Estimates, from a fitted model

compound | ML-estimated band gap [electron volts]
Cu0.77Bi1.23O: 0.57
AgInSi2O2Se4: 2.4
Mg0.18Co0.82SO4: 4.0
LaGeAsO: 0.8
Ta3Cl8: 1.2
Eu1.83Nb0.03O32Ta14.97: 0.24
ZnGaIn0.05Al0.95Te4: 1.8
Ga5SiSe4: 1.9